Surrogate-model predictions for materials that may not exist (not calculations).

[ML-r2SCAN+rVV10 with HSE06 band edges] film of titanium aluminide (101) on SnO2-ended cubic perovskite-structured barium stannate (001): electron barrier = -0.68 eV
[ML-HSE06 + spin-orbit coupling] ZnS0.4375Te0.5625/GaAs0.875Sb0.125 on Ge(110) (remark: this method failed a lab check): hole barrier from the first layer into the second = -0.55 eV
[an ML model of a dielectric-dependent hybrid + spin-orbit coupling] β-Al0.75In0.25GaO3/β-AlGaO3 on a (010) β-AlIn0.5Ga0.5O3 substrate (remark: this method failed a lab check): electron barrier from the first layer into the second = 0.52 eV
[ML-DFT (r2SCAN)] Ga0.95Sn0.05O1.525 glass (remark: a learned potential made the glass): static dielectric constant = 11.4
[ML-r2SCAN+U] Ba6Ca2La6AgW6O36 (space group P-1, No. 2): mean electron mass = 5.6 m_e
[an ML model of a learned potential] amorphous Ge54As46: density = 4.85 g/cm³
[ML-r2SCAN with HSE06 band edges] Ba6SrSn(BO3)6 (space group C2, No. 5), strontium-site lithium, growth conditions most conducive to defect formation (remark: further charges may be stable): formation energy with Fermi level in mid gap = 0.39 eV
[ML-DFT (r2SCAN)] SrYAl2Tl4 (space group Cmmm, No. 65): energy of formation = -0.26 eV/atom
[ML-DFT (r2SCAN)] Mg4AlSn (space group P4/mmm, No. 123): energy of formation = -0.08 eV/atom
[ML-r2SCAN with HSE06 band edges] germanium(111)/ZrCr2 interface (remark: this method failed a lab check): electron barrier = 0.45 eV
[ML-DFT (r2SCAN)] La2NiPt6B (space group R-3m, No. 166): energy of formation = -0.85 eV/atom
[ML-r2SCAN+rVV10] Ba3MgTe2S3 (space group P6_3/mcm, No. 193), (20-21) facet: work function = 3.73 eV
[ML-r2SCAN and r2SCAN+rVV10] Li4HfS4 (space group I-4, No. 82): electronic permittivity = 3.83
[ML-r2SCAN with HSE06 band edges] YSc3O6 (space group Ia-3, No. 206), oxygen-site nitrogen, growth conditions most conducive to defect formation (remark: further charges may be stable): formation energy with Fermi level in mid gap = 1.77 eV
[ML-r2SCAN+rVV10] film of palladium(111) on Ta-ended tantalum nitride (0001) (ε-TaN type) (remark: this method failed a lab check): work of separation = 5.85 J/m²
[ML-r2SCAN+rVV10 with HSE06 band edges] film of trigonal BaMg2As2(10-11) on tetragonal tellurium dioxide (101): valence offset (film less substrate) = 2.62 eV
[ML-DFT (r2SCAN)] Li3Tb2PrGe3 (space group I-42m, No. 121): plasma frequency = 0.63 eV
[ML-DFT (r2SCAN)] SrMgB6O8(OH)6·3H2O (space group P2/c, No. 13): hole mass = 11.2 m_e
[ML-hybrid DFT (HSE06)] SrMgSbF (space group P4/nmm), (100) surface, from the bulk band edges: ionization energy = 4.02 eV
[ML-hybrid DFT (HSE06)] TaSbO5 (space group P2_1/c, No. 14): energy of formation = -2.12 eV/atom
[ML-DD-r2SCANH with spin-orbit coupling] Tl3SbO4 (space group P6_3, No. 173): estimated band gap = 3.56 eV
[ML-DFT (r2SCAN)] Hf2AgZn16 (space group R3m, No. 160), (0001) facet: work function = 4.36 eV
[ML-hybrid DFT (HSE06)] ZnInGaTeS3 (space group P1): electronic permittivity = 6.06
[ML-HSE06 + spin-orbit coupling] Hg0.6875Cd0.0625Mg0.25S0.6875Te0.3125/Cd0.0625Mg0.9375S on a (110) Ge substrate (remark: this method failed a lab check): electron barrier from the first layer into the second = 1.55 eV
[ML-DFT (r2SCAN)] Hf2Zr2Ta2Sb3 (space group R-3m, No. 166): plasma frequency = 3.33 eV
[ML-r2SCAN+rVV10] Cs2Mg (space group I4/mmm, No. 139), (001) facet: work function = 2.00 eV
[ML-hybrid DFT (HSE06)] FrH2AsO4 (space group Fdd2, No. 43), (101) facet, from the bulk band edges: ionization energy = 7.59 eV
[ML-HSE06 + spin-orbit coupling] indium phosphide/Al0.375Ga0.625As on a (001) GaP substrate (remark: this method failed a lab check): hole barrier from the first layer into the second = -0.10 eV
[ML-r2SCAN+rVV10] As51Sb41Te8 glass (remark: a learned potential made the glass): Young's modulus = 31.1 GPa
[ML-r2SCAN+rVV10] La0.68Al0.21Hf0.08Ta0.03O1.57 glass (remark: a learned potential made the glass): formation energy = -3.62 eV/atom
[ML-DFT (r2SCAN)] CaNb2Bi3 (space group P6_3/mcm, No. 193): bulk modulus = 74 GPa
[ML-DFT (r2SCAN)] Pt4SnS (space group C2/m): plasma frequency = 3.83 eV